Properties predicted by machine learning (not first-principles results):

According to ML-DFT-r2SCAN, LiTa₆O₁₅ (Pmc2₁) has an estimated E_gap of 0.00 eV.

At the ML-r²SCAN+rVV10 level, the RuAl (110)/B-terminated TiB₂ (0001) (aluminium diboride type) interface (remark: this method failed a lab check) shows an interfacial work of separation of 4.98 J m-2.

At the ML-DFT-r2SCAN level, the (20-1) surface of Mg8PtAu2 (C2/m) shows an E_surf of 0.91 J m-2.

According to ML-DFT-r2SCAN, a Cd₃Mo electrode on a-SiO₂ (remark: a learned potential made the glass; this method failed a lab check) has a Φ_m,eff of 3.81 eV.

At the ML-r²SCAN+rVV10 level, RbNaCdSe₂ (Pbca) shows a bulk elastic modulus of 25.4 GPa.

At the ML-DFT-r2SCAN level, Y₂Cu₄GeSb₃ (P-4m2) shows an unscreened plasma frequency of 3.97 eV.

At the ML-r²SCAN+rVV10 with HSE06 band edges level, the Cd (10-10)–single-layer GaSe interface (remark: this method failed a lab check) shows an n-SBH of 0.73 eV.

According to ML-DFT-r2SCAN, Tb₂Mo₂Fe₁₅ (R-3m) has a bulk elastic modulus of 140 GPa.